Within ML-r2SCAN meta-GGA, melt-quenched amorphous Li<sub>35</sub>Se<sub>65</sub> (at.%) (remark: a learned potential made the glass) is found to have a static dielectric constant of 12.3. Within ML-r2SCAN meta-GGA, melt-quenched amorphous Y<sub>2</sub>O<sub>3</sub>–BaO–HfO<sub>2</sub> (65.3 mol% Y<sub>2</sub>O<sub>3</sub>, 23.1 mol% BaO, 11.6 mol% HfO<sub>2</sub>) (remark: a learned potential made the glass) is found to have a static dielectric constant of 17.9. melt-quenched amorphous ZnO–Al<sub>2</sub>O<sub>3</sub> (73.4 mol% ZnO, 26.6 mol% Al<sub>2</sub>O<sub>3</sub>) was studied in ML-r2SCAN meta-GGA (remark: a learned potential made the glass), where its static dielectric constant equals 10.4. Within ML-r2SCAN meta-GGA, melt-quenched amorphous C<sub>17</sub>H<sub>22</sub>Si<sub>61</sub> (2.251 g/cc) (remark: a learned potential made the glass) is found to have a static dielectric constant of 14.1.